Approximate values from a learned model for possibly hypothetical materials (not simulated directly):

Crystal	Space group	Functional	Effective mass of a hole (m*h) [m_e]
MgP2N4	I-4	ML-r2SCAN+rVV10	2.04